Within ML-r2SCAN, the Pt–Ca exchange defect in orthorhombic Pt$_{2}$CoCaSi$_{2}$ [Cmmm] (charge: 0) is found to have an antisite pair formation energy (nearby sites) of 3.99 eV. Se and Hf on each other's sites in HfH2Se [R3m] (charge: 0) was studied in ML-r2SCAN, where its antisite pair formation energy (nearby sites) equals 9.65 eV. In and Rh on each other's sites in SmRhIn5 [P42/mnm] (charge: 0) was studied in ML-r2SCAN, where its antisite pair formation energy (nearby sites) equals 2.33 eV. The Ga–La exchange defect in cubic Ga$_{5}$La$_{3}$O$_{12}$ [Ia$\bar{3}$d] (charge: 0) was studied in ML-r2SCAN, where its antisite pair formation energy (nearby sites) equals 3.38 eV. The Mg–Li exchange defect in tetragonal OsScMg$_{3}$Li$_{6}$O$_{10}$ [P$\bar{4}$] (charge: 0) was studied in ML-r2SCAN, where its antisite pair formation energy (nearby sites) equals 0.18 eV. Within ML-r2SCAN, the Ga–Zn exchange defect in cubic GaZnNi [F$\bar{4}$3m] (charge: 0) is found to have an antisite pair formation energy (nearby sites) of 0.17 eV. The In–Au exchange defect in tetragonal In$_{2}$Au$_{4}$Ba [I4/mmm] (charge: 0) was studied in ML-r2SCAN, where its antisite pair formation energy (nearby sites) equals 0.55 eV. The Ag–In exchange defect in monoclinic Bi$_{2}$In$_{8}$Ag [C2/m] (charge: 0) was studied in ML-r2SCAN, where its antisite pair formation energy (nearby sites) equals 0.09 eV.